ML estimates (not calculations).

Within ML-r²SCAN, the neutral point defect V$_{Pd}$ in Pd$_{3}$Ti$_{7}$ [Im$\bar{3}$m] (under palladium-rich conditions) is found to have a formation energy before relaxation of 3.5 eV.
The neutral point defect V$_{Sn}$ in Pd$_{3}$Sn [I4/mmm] (under tin-rich conditions) was studied in ML-r²SCAN, where its formation energy before relaxation equals 3.2 eV.
A neutral Sb vacancy in EuNiSb [F-43m] (Sb-rich) was studied in ML-r²SCAN, where its formation energy before relaxation equals 4.0 eV.
The neutral point defect V$_{B}$ in Mg$_{2}$Co$_{5}$AlB$_{2}$ [P4/mbm] (under boron-rich conditions) was studied in ML-r²SCAN, where its formation energy before relaxation equals 2.5 eV.
A neutral Ca vacancy in CaTa2 [Imma] (Ca-rich) was studied in ML-r²SCAN, where its formation energy before relaxation equals 2.2 eV.
A neutral Y vacancy in YCu5Si3 [Cmcm] (Y-rich) was studied in ML-r²SCAN, where its formation energy before relaxation equals 4.1 eV.
Within ML-r²SCAN, the neutral point defect V$_{Ba}$ in BaPdTi [P2$_{1}$3] (under barium-rich conditions) is found to have a formation energy before relaxation of 2.5 eV.
A neutral Nd vacancy in NdCu2Ga2 [I4/mmm] (Nd-rich) was studied in ML-r²SCAN, where its formation energy before relaxation equals 4.5 eV.
The neutral point defect v$_{V}$ in LaV$_{2}$BiO$_{8}$ [P1] (under vanadium-rich conditions) was studied in ML-r²SCAN, where its formation energy before relaxation equals 18 eV.
Within ML-r²SCAN, the neutral point defect V$_{B}$ in mullite-type Al$_{5}$O$_{6}$(BO$_{3}$) (under boron-rich conditions) is found to have a formation energy before relaxation of 12 eV.
Within ML-r²SCAN+rVV10, the neutral point defect V$_{Te}$ in GeYTe$_{3}$ [R$\bar{3}$] (under tellurium-rich conditions) is found to have a formation energy before relaxation of 2.4 eV.
Within ML-r²SCAN, a neutral Rh vacancy in TiMn2Rh [P4/mmm] (Rh-rich) is found to have a formation energy before relaxation of 3.1 eV.
A neutral N vacancy in Al7BN8 [Cm] (N-rich) was studied in ML-r²SCAN, where its formation energy before relaxation equals 6 eV.
Within ML-r²SCAN+U, the neutral point defect V$_{O}$ in Mn$_{2}$IrO$_{6}$ [Pnnm] (under oxygen-rich conditions) is found to have a formation energy before relaxation of 3.5 eV.
Within ML-r²SCAN, the neutral point defect V$_{O}$ in Sm$_{3}$Ge$_{2}$O$_{6}$Cl$_{5}$ [C2/m] (under oxygen-rich conditions) is found to have a formation energy before relaxation of 4.6 eV.
Within ML-r²SCAN, the neutral point defect V$_{Zn}$ in Sc$_{7}$Zn$_{4}$C$_{4}$ [Immm] (under zinc-rich conditions) is found to have a formation energy before relaxation of 1.3 eV.
The neutral point defect V$_{P}$ in ordered In$_{0.875}$Ga$_{0.125}$P [F$\bar{4}$3m] (under phosphorus-rich conditions) was studied in ML-r²SCAN+rVV10, where its formation energy before relaxation equals 3.2 eV.
Within ML-r²SCAN+U, the neutral point defect V$_{Nb}$ in ferric niobate [Cmcm] (under niobium-rich conditions) is found to have a formation energy before relaxation of 18 eV.
Within ML-r²SCAN, a neutral Bi vacancy in Cs4BiSb3 [P-1] (Bi-rich) is found to have a formation energy before relaxation of 2.0 eV.
Within ML-r²SCAN, a neutral Ti vacancy in Au2TiTe3 [C2/m] (Ti-rich) is found to have a formation energy before relaxation of 3.5 eV.
The neutral point defect V$_{Ge}$ in Cr$_{5}$Ge$_{3}$ [C2/c] (under germanium-rich conditions) was studied in ML-r²SCAN, where its formation energy before relaxation equals 1.2 eV.
Within ML-r²SCAN, a neutral Ga vacancy in SrInGa [Imm2] (Ga-rich) is found to have a formation energy before relaxation of 1.4 eV.
Within ML-r²SCAN, the neutral point defect V$_{O}$ in strontium dialuminate [C2/c] (under oxygen-rich conditions) is found to have a formation energy before relaxation of 7 eV.
Within ML-r²SCAN+U, a neutral N vacancy in MnN [C2/m] (N-rich) is found to have a formation energy before relaxation of 1.3 eV.